Estimates from a network trained on simulations for possibly hypothetical materials (not simulated directly).

Task: estimate the ML-r2SCAN result for AlCo4Zn3 (Pmmm, no. 47).
Answer: imaginary part of the dielectric function at 633 nm 18.3